Machine-learning estimates, not calculations

formula; symmetry; system; method; migration barrier [eV]
C; Fd-3m, cubic; migration of the Br_C–V_C pair, diamond-cubic, neutral charge state; estimated DFT (r2SCAN); 8.54
Si; -; Br diffusing interstitially, 1- charge state; surrogate DFT (r2SCAN); 1.15
AlAs; -; Ru diffusing interstitially, 2+ charge state; ML-estimated DFT (r2SCAN); 1.4
Sc₂O₃; Ia-3, cubic; Co diffusing interstitially, bixbyite, 2+ charge state; surrogate DFT (r2SCAN); 1.43
Ta; Im-3m; B migration by the vacancy mechanism, bcc, on Ta's site, paired with a vacancy of Ta; ML-estimated DFT (r2SCAN); 1.32
SnO; P4/nmm, tetragonal; W diffusing interstitially, tetragonal, 2+ charge state; ML-predicted DFT (r2SCAN); 1.2
NiSi₂; Fm-3m, cubic; migration of the Zn_Si–V_Si pair, fluorite-type; ML-estimated DFT (r2SCAN); 1.75
Ga2O3; C2/m; N migration by the interstitial mechanism, β-phase, charge -1; ML-estimated DFT (r2SCAN); 1.3